ML-r2SCAN+rVV10 predicts that GeSiTeS glass (atomic ratio Ge:Si:Te:S = 7:17:34:42) (remark: a learned potential made the glass) has a volumetric mass density of 3.52 g/cm^3.
ML-r2SCAN+rVV10 predicts that amorphous Si63La24Pd8Al5 oxide (remark: a learned potential made the glass) has a volumetric mass density of 3.74 g/cm^3.